* interface between YRh$_{2}$ and ZnO (0001): ML-r2SCAN interfacial energy σ -3.07 J/m2
* (01-14) hexagonal SmH$_{3}$ surface (P-3c1), from the bulk band edges: ML-HSE06 (remark: 4f levels left out) ionization energy 3.94 eV
* (110) Sn$_{2}$CrIn surface (Fm-3m): ML-BEEF-vdW, on RPBE's structures H adsorption energy (BEEF-vdW) 0.12 eV
* interface of Zn$_{x}$Cd$_{1-x}$Se (x = 0.1875) with GaAs$_{1-x}$Sb$_{x}$ (x = 0.9375) on a (001) Zn$_{0.375}$Cd$_{0.625}$Se substrate: ML-HSE06+SOC (remark: this method failed a lab check) valence band offset of the first layer with respect to the second layer -1.51 eV
* BeInAl$_{2}$AsSe$_{4}$ (C2/m): ML-HSE06 predicted VBM–CBM gap 2.18 eV
* amorphous 54.2ZrO$_{2}$-41.7TiO$_{2}$-4.2Ta$_{2}$O$_{5}$ (mol%): ML-r2SCAN (remark: a learned potential made the glass) low-frequency dielectric constant 25.5
* GaAs0.875P0.125/AlAs0.9375P0.0625 on GaAs(001): ML-HSE06+SOC (remark: this method failed a lab check) valence band offset of the first layer with respect to the second layer 0.58 eV
* IrSbP (P2$_{1}$/c), Si-for-P substitution: ML-r²SCAN with HSE06 band edges (remark: further charges may be stable) (0/-) level relative to the valence band maximum 0.00 eV